Estimates for ideal, clean interfaces

AuSn(0001) (P63/mmc) with a ZrB12(111) (Fm-3m) overlayer by ML-estimated r2SCAN+rVV10 -> separation work 2.43 J/m²